Estimates, from a fitted model

Input parameters for EuLi2Mg2Ge2: ML-estimated volume per atom = 20.9 Å³/atom
Input parameters for PPb2ClO7: ML-estimated low-frequency dielectric constant = 19.4
Input parameters for K2Mg2ScF9: ML-estimated linear thermal expansion coefficient = 19 10⁻⁶ K⁻¹
Input parameters for EuBr2 (europium(II) bromide): ML-estimated high-frequency dielectric constant = 4.7